{"compound": "MgZnSeS", "space_group": "R3m", "system": "Cr on Mg's site, in the growth that favours it most", "method": "ML-r²SCAN with HSE06 band edges", "remark": "further charges may be stable", "defect formation enthalpy with the Fermi energy at midgap [eV]": 0.8}
{"compound": "amorphous 56.4HfO2-16.7La2O3-11.5Al2O3-15.4ZrO2 (mol%)", "method": "ML-DFT-r2SCAN", "remark": "a learned potential made the glass", "dielectric constant κ (static)": 20}
{"compound": "rhombohedral Na1 Pr1 Se2", "space_group": "No. 166", "method": "ML-r²SCAN+rVV10", "remark": "4f levels left out", "estimated energy band gap [eV]": 2.1}
{"compound": "KTaO₃/NaSbO₃ heterojunction grown on KTaO₃(001)", "method": "an ML model of a dielectric-dependent hybrid + spin-orbit coupling", "remark": "this method failed a lab check", "electron barrier from the first layer into the second layer [eV]": -1.4}